amorphous 63.1SiO₂–13.7P₂O₅–17.9GeO₂–5.4B₂O₃ (mol%) by ML-r²SCAN+rVV10 (remark: a learned potential made the glass) → formation energy relative to the pure elements -2.57 eV per atom
B2 Be3 Fe1 Si1 in No. 4 by ML-r2SCAN → E_f -0.06 eV per atom
monoclinic In₆S₇(101) deposited on tetragonal CuGaS₂(101) by ML-r²SCAN+rVV10 with HSE06 band edges → valence-band edge of the film above that of the substrate 0.37 eV
Ta dissolved in Al at 800 K by ML-r2SCAN → grain boundary segregation free energy -0.31 eV
K2 O6 Po1 Te1 in No. 225 by ML-r2SCAN → effective mass (holes) 0.73 m_e
CuSc on top of Al₂O₃, with 7 O/nm² at the interface by ML-r2SCAN (remark: a learned potential made the glass) → unrelaxed interfacial separation energy per unit area 3.19 J/m^2
PdSn on CdTe(001) by ML-r²SCAN with HSE06 band edges (remark: this method failed a lab check) → Schottky barrier height for electrons 0.38 eV
Ca1 Ge1 O3 (101̄) in No. 15, from the bulk band edges by ML-HSE06 → ionization potential 8.45 eV